Estimated by a model fitted to DFT

{"compound": "V8N(110)/VFeSb(110)", "method": "ML-estimated r2SCAN+rVV10", "remark": "this method failed a lab check: work of separation", "work of separation W_sep [J/m2]": 3.73}
{"compound": "ThTe(110)/Ba3P2O8(0001)", "method": "ML-estimated r2SCAN+rVV10", "remark": "this method failed a lab check: work of separation", "work of separation W_sep [J/m2]": 0.55}